* InF₄ (#15): ML-r2SCAN+U+rVV10 F_vib including zero-point energy at 600 K -109 meV/atom
* Sr2Mg2GeSi (P1): ML-r2SCAN meta-GGA F_vib including zero-point energy at 600 K -163 meV/atom
* PdP₂O₆ (#53): ML-r2SCAN meta-GGA F_vib including zero-point energy at 600 K 9 meV/atom
* CrVO4 (Cmcm): ML-r2SCAN+U F_vib including zero-point energy at 600 K -10 meV/atom
* BaZnP (#194): ML-r2SCAN+rVV10 F_vib including zero-point energy at 600 K -183 meV/atom
* Na₃HgF₇ (#1): ML-r2SCAN meta-GGA F_vib including zero-point energy at 600 K -126 meV/atom
* SiSnHg4Te4Se4 (P-6): ML-r2SCAN+rVV10 F_vib including zero-point energy at 600 K -244 meV/atom
* ordered CaSe₀.₇₅Te₀.₂₅ (#166): ML-r2SCAN+rVV10 F_vib including zero-point energy at 600 K -172 meV/atom
* Ca₃SbH₈C₉N₄ (#141): ML-r2SCAN+rVV10 F_vib including zero-point energy at 600 K 70 meV/atom
* Sr₃MnO₃ (#63): ML-r2SCAN meta-GGA F_vib including zero-point energy at 600 K -119 meV/atom
* Cs₄KLiFe₂Br₁₂ (#166): ML-r2SCAN+U F_vib including zero-point energy at 600 K -256 meV/atom
* SiSeTe (#65): ML-r2SCAN+rVV10 F_vib including zero-point energy at 600 K -170 meV/atom
* C₁₃H₁₅N₃S (#9): ML-r2SCAN meta-GGA F_vib including zero-point energy at 600 K 141 meV/atom
* Y₃Fe₁₄Co₄P₁₂Ru₁₈ (#47): ML-r2SCAN meta-GGA F_vib including zero-point energy at 600 K -111 meV/atom
* Ca2(CN2)F2 (P-3m1): ML-r2SCAN meta-GGA F_vib including zero-point energy at 600 K -36 meV/atom
* Sr₂Cu(BO₃)₂ (#12): ML-r2SCAN meta-GGA F_vib including zero-point energy at 600 K -25 meV/atom
* Ba₂Sr₂SiBi₂Sb₂ (#4): ML-r2SCAN+rVV10 F_vib including zero-point energy at 600 K -244 meV/atom
* Sr₃Mo₂O₉ (#62): ML-r2SCAN meta-GGA F_vib including zero-point energy at 600 K -70 meV/atom
* RbKCuVTe₄ (#13): ML-r2SCAN+rVV10 F_vib including zero-point energy at 600 K -235 meV/atom
* AlInGa₄P₂N₄ (#121): ML-r2SCAN meta-GGA F_vib including zero-point energy at 600 K -43 meV/atom
* Ba(SCN)2 (C2/c): ML-r2SCAN meta-GGA F_vib including zero-point energy at 600 K -82 meV/atom
* BiGdO₃ (#62): ML-r2SCAN meta-GGA F_vib including zero-point energy at 600 K -111 meV/atom
* SiOS (Cmmm): ML-r2SCAN+rVV10 F_vib including zero-point energy at 600 K -32 meV/atom
* BaZn₂Hf₂O₇ (#139): ML-r2SCAN meta-GGA F_vib including zero-point energy at 600 K -82 meV/atom